Estimated by a model fitted to DFT

{"compound": "HfO2", "space_group": "P21/c", "system": "N migration by the vacancy mechanism, monoclinic, on O's site, paired with a vacancy of O, charge +1", "method": "estimated DFT-r2SCAN", "migration barrier [eV]": 2.27}
{"compound": "bulk 2H-WS2", "system": "diffusion of interstitial Ca, +2 charge state", "method": "ML-predicted DFT-HSE06", "migration barrier [eV]": 1.34}
{"compound": "rutile GeO2", "system": "diffusion of interstitial vanadium, +3 charge state", "method": "ML-DFT-HSE06", "migration barrier [eV]": 1.11}
{"compound": "zircon-type ZrSiO4", "system": "diffusion of interstitial C, +2 charge state", "method": "ML-predicted DFT-r2SCAN", "migration barrier [eV]": 1.63}